A fitted model's guesses for real and hypothetical materials (not first-principles results).

tetragonal Ba12Ca3SeO17 (space group P-4), neutral O vacancy defect, O-rich
functional: ML-DFT (r2SCAN)
formation energy: 2.55 eV

monoclinic CsSbAs2 (space group P2_1/c), neutral Sb vacancy defect, Sb-rich
functional: ML-r²SCAN+rVV10
formation energy: 1.33 eV

rhombohedral Li8Be2As2Se3 (space group R-3m), neutral Se vacancy defect, Se-rich
functional: ML-r²SCAN+rVV10
formation energy: 5.24 eV

tetragonal GeO2 (space group P4_12_12), neutral O vacancy defect, O-rich
functional: ML-DFT (r2SCAN)
formation energy: 3.33 eV

BaY2O4 (space group Pnma), neutral Y vacancy, Y-rich
functional: ML-DFT (r2SCAN)
formation energy: 13.18 eV

orthorhombic SnS (space group Pnma), neutral Sn vacancy defect, Sn-rich
functional: ML-r²SCAN+rVV10
formation energy: 2.02 eV

cubic CdSe (space group F-43m), neutral Cd vacancy defect, Cd-rich
functional: ML-r²SCAN+rVV10
formation energy: 3.75 eV

orthorhombic CaGa2S4 (space group Cccm), neutral Ga vacancy defect, Ga-rich
functional: ML-DFT (r2SCAN)
formation energy: 4.92 eV

orthorhombic SrZnS2 (space group Cmc2_1), neutral S vacancy defect, S-rich
functional: ML-DFT (r2SCAN)
formation energy: 3.51 eV

cubic Mn3Al2Si3 (space group Fd-3), neutral Si vacancy defect, Si-rich
functional: ML-DFT (r2SCAN)
formation energy: 1.45 eV

monoclinic CsLaSiSe4 (space group P2_1), neutral Se vacancy defect, Se-rich
functional: ML-r²SCAN+rVV10
formation energy: 2.53 eV

ScGe4Co (space group F-43m), neutral Ge vacancy, Ge-rich
functional: ML-DFT (r2SCAN)
formation energy: 0.06 eV